According to ML-r2SCAN shifted to the HSE06 gap with spin–orbit coupling, NaCaHgSb (F-43m) has an optical absorption coefficient for vertical transitions at a wavelength of 589 nm of 68.8 per μm.